Estimated by a model fitted to DFT

Q: What does ML-predicted HSE06 give for the Cl_Si-N_C pair in 4H-SiC (P63mc)?
A: The defect-pair binding energy for Cl_Si(-2) + N_C(+1) + e⁻ → Cl_Si–N_C(-2) is 2.52 eV.

Q: What does estimated HSE06 give for Ga in place of one Si atom paired with a Se_Si substitution in silicon?
A: The equilibrium binding energy at the conduction band's bottom is 0.75 eV.